Estimated by a model fitted to DFT

{"compound": "film of Pm-3m Pd₃Sn(100) on Im-3m Na(110)", "method": "ML-estimated r²SCAN+rVV10", "interfacial work of separation [J/m²]": 1.72}
{"compound": "Cu₃Au(111) on a Sr-terminated SrZrO₃(010) substrate", "method": "ML-estimated r²SCAN+rVV10", "remark": "this method failed a lab check: a work of adhesion's change between two substrates", "interfacial work of separation [J/m²]": 0.95}
{"compound": "film of P6₃/mmc Ti(10-11) on Pm-3m SrTiO₃(110)", "method": "ML-estimated r²SCAN+rVV10", "remark": "this method failed a lab check: work of separation", "interfacial work of separation [J/m²]": 2.86}
{"compound": "film of Pm-3m SrHg(110) on P4/mbm Nb₃B₂(110)", "method": "ML-estimated r²SCAN+rVV10", "interfacial work of separation [J/m²]": 2.29}